Neural-network predictions for materials that may not exist (not simulated directly).

Compound & Space group & Theory & Real part of the dielectric constant at a wavelength of 633 nm \\
\hline
Pt2Be2Zn & P4/mbm & ML-r2SCAN & -5.2 \\